Neither calculated nor measured, every value below is a machine-learned model's estimate of what the named method would find. Some random noise has been added.

As for CoSi2 on Si (110) with an extra Ni atom between lattice sites at the interface (remark: an idealized interface), the segregation energy (dopant energy at the best interface site minus that inside the semiconductor) with ML-DFT (r2SCAN) comes out at -0.92 eV.
The predicted minimum segregation energy (interface minus semiconductor interior, at the most favourable site) for substitutional S at the interface of a-Hf2La2O7 on Si (001) (remark: an idealized interface; a learned potential made the glass), using ML-DFT (r2SCAN), is -1.0 eV.
The interface segregation energy (lowest-energy interface site minus semiconductor bulk site) that ML-DFT (r2SCAN) assigns to P occupying one Si site at an interface site in the YPb2/Si (111) stack (remark: an idealized interface) is -0.79 eV.
ML-DFT (r2SCAN) puts the bulk-to-interface segregation energy for O at an interstitial site in the interfacial region of Pt (fcc)/Ge (110) (remark: an idealized interface) at -0.6 eV.
[ML-DFT (r2SCAN)] The solute segregation energy (energy with the dopant at its preferred interface site less that with it in the semiconductor) for the Be_Si substitutional defect at the Si (111) face beneath a layer of PtIn2 (remark: an idealized interface) is -1.61 eV.
Within the ML-DFT (r2SCAN) approximation, the dopant segregation energy for the W_i defect in the interfacial region of Mo3Ge (A15)/Ge (111) (remark: an idealized interface) takes the value -2.46 eV.
Property: segregation energy; system: Ge occupying one Si site at the plane of contact between YGe and Si (001) (remark: an idealized interface); ML-DFT (r2SCAN) value: -0.7 eV.
With exchange and correlation described by ML-DFT (r2SCAN), the bulk-to-interface transfer energy (dopant energy at the best interface site minus that in the semiconductor) for interstitial Hf where Er5Si3 meets Si (001) (remark: an idealized interface) is -2.78 eV.
We consider Ga occupying one Si site at the buried interface of Er (hcp)-covered Si (111) (remark: an idealized interface), for which the ML-DFT (r2SCAN) segregation energy (negative when the best interface site is more stable than a site inside the semiconductor) is about -0.74 eV.
We report the ML-DFT (r2SCAN) dopant segregation energy (positive if the dopant prefers the semiconductor interior to every interface site) for an interstitial F atom where Zr5Si3 (Mn5Si3 type) meets Ge (110) (remark: an idealized interface) as about -2.3 eV.
The interfacial dopant segregation energy obtained with ML-DFT (r2SCAN) for N at an interstitial site where MoN meets Si (110) (remark: an idealized interface) is -1.8 eV.
For the YSi/Ge (110) interface with interstitial Au (remark: an idealized interface), we find the ML-DFT (r2SCAN) segregation energy (best interface site versus semiconductor bulk, negative values favour pile-up) to be -2.0 eV.
Result for the F_i defect at the plane of contact between Mo and SiGe (001) (remark: an idealized interface), ML-DFT (r2SCAN) level, best-site segregation energy (interface minus semiconductor interior): about -1.2 eV.
Using ML-DFT (r2SCAN), we find that the minimum segregation energy (interface minus semiconductor interior, at the most favourable site) for Be at a site normally held by Si at the plane of contact between Ti2Cu3 and Si (001) (remark: an idealized interface) is -2.2 eV.
